A fitted model's guesses for materials that may not exist (not first-principles results):

formula, method, remark, electron barrier from the first layer into the second [eV]
"junction between gallium arsenide and In0.5Al0.5As0.875Sb0.125, (001) orientation, at the in-plane lattice constant of GaAs", ML-HSE06 + spin-orbit coupling, this method failed a lab check, 0.0